Estimated by a model fitted to DFT

LaPt2(111) deposited on Sc2C(0001) was studied in ML-predicted r2SCAN+rVV10, where its work of separation W_sep equals 2.62 J m-2.
Within ML-predicted r2SCAN+rVV10, Ba(110) on Mo2N(001) (anti-anatase structure) (remark: this method has passed no lab check, and failed one on pairs that react) is found to have a work of separation W_sep of 1.63 J m-2.